Nb15Al3CuPt5 (P4/mmm); ML-r2SCAN meta-GGA; plasma frequency: 2.96 eV
amorphous Ge24As44Te32; ML-r2SCAN meta-GGA (remark: a learned potential made the glass); static dielectric constant: 19.9
rhombohedral ScWN3 (R3c, no. 161); ML-r2SCAN meta-GGA; estimated band gap: 1.81 eV
CuAgAu (I4/mmm); ML-r2SCAN meta-GGA; shear modulus: 29.9 GPa
Cu2ZnSiS4 (010) on YPO4 (100); ML-r²SCAN+rVV10 with HSE06 band edges; valence offset (film less substrate): 3.26 eV
graphite–1L-BiOBr interface; ML-r²SCAN+rVV10 with HSE06 band edges (remark: this method failed a lab check); electron barrier: -0.17 eV
LaOBr (001) with an Ag (111) overlayer; ML-r²SCAN+rVV10 with HSE06 band edges; electron barrier: 1.36 eV
orthorhombic BiCuZrS4 (Imma, no. 74), (013) surface; ML-r2SCAN meta-GGA; surface energy: 0.41 J/m2